Surrogate-model predictions

## monoclinic ZrO2 (P21/c), O_i–Ca_Zr center
ML-HSE06 results
complex binding energy ((Ca_Zr-O_i)^{×} from Ca_Zr^{×} + O_i^{×}, energy released on pairing): 1.4 eV

## hexagonal La2O3 (P-3m1), Li on La's site next to Sn on La's site
ML-predicted HSE06 results
remark: shallow levels aren't counted
(+1/-1) defect level below the bottom of the conduction band: 4.03 eV

## alpha-SnO, Na_i–Sc_Sn center
ML-estimated HSE06 results
complex binding energy ((Sc_Sn-Na_i)^{×} from Sc_Sn′ + Na_i^{•}, energy released on pairing): 0.4 eV

## zinc-blende SiC, Be_i–Y_C center
surrogate HSE06 results
remark: shallow levels aren't counted
(+2/+1) defect level below the bottom of the conduction band: 1.58 eV